# Properties predicted by machine learning (not calculations)

Ba2CoO3 (C2/c) / ML-r2SCAN+U and HSE06 / static dielectric constant κ 17.5
Th3TiPb8O24 (Pnnm) / ML-r2SCAN0 / static dielectric constant κ 20.2